Properties predicted by machine learning for possibly hypothetical materials.

ML-r2SCAN+rVV10 shifted to the HSE06 gap gives SrNaKBr4 (P21/m) a direct absorption onset at α = 1 μm⁻¹ of 5.5 eV.

ML-r2SCAN+U shifted to the HSE06 gap predicts that Fe5TiP6Te24 (R3) has a direct absorption onset at α = 1 μm⁻¹ of 1.1 eV.

ML-r2SCAN+rVV10 shifted to the HSE06 gap gives (C4H4N2)(C6H2O2F4) (P-1) a direct absorption onset at α = 1 μm⁻¹ of 3.7 eV.

ML-r2SCAN+rVV10 shifted to the HSE06 gap gives CuSiSe3 (C2/m) a direct absorption onset at α = 1 μm⁻¹ of 1.2 eV.

ML-r2SCAN+rVV10 shifted to the HSE06 gap predicts that Ca2SrAs2 (P-3m1) has a direct absorption onset at α = 1 μm⁻¹ of 2.5 eV.

ML-r2SCAN shifted to the HSE06 gap gives HfLuLaSiO7 (C2) a direct absorption onset at α = 1 μm⁻¹ of 6.4 eV.

ML-r2SCAN+rVV10 shifted to the HSE06 gap predicts that RuNa2Br2Cl3O (P21) has a direct absorption onset at α = 1 μm⁻¹ of 1.7 eV.

ML-r2SCAN+rVV10 shifted to the HSE06 gap predicts that NH4InWSe4 (I-4) has a direct absorption onset at α = 1 μm⁻¹ of 2.3 eV.

ML-r2SCAN+rVV10 shifted to the HSE06 gap predicts that AuBiCaSe3 (P21/m) has a direct absorption onset at α = 1 μm⁻¹ of 1.3 eV.

ML-r2SCAN shifted to the HSE06 gap gives Gd11B5O24 (C2) a direct absorption onset at α = 1 μm⁻¹ of 5.9 eV.

ML-r2SCAN+U+rVV10 shifted to the HSE06 gap predicts that CoSb2Se2O4F12 (P-1) has a direct absorption onset at α = 1 μm⁻¹ of 4.5 eV.

ML-r2SCAN+U shifted to the HSE06 gap gives triple perovskite barium cobalt niobate a direct absorption onset at α = 1 μm⁻¹ of 3.8 eV.

ML-r2SCAN shifted to the HSE06 gap predicts that KNaB2O9As2 (Pnma) has a direct absorption onset at α = 1 μm⁻¹ of 6.3 eV.

ML-r2SCAN shifted to the HSE06 gap gives GaScMgS4 (Pnma) a direct absorption onset at α = 1 μm⁻¹ of 3.3 eV.

ML-r2SCAN+rVV10 shifted to the HSE06 gap gives AuBi3SiSe7 (R3c) a direct absorption onset at α = 1 μm⁻¹ of 1.6 eV.

ML-r2SCAN shifted to the HSE06 gap predicts that CaVSbO6 (P-31c) has a direct absorption onset at α = 1 μm⁻¹ of 3.4 eV.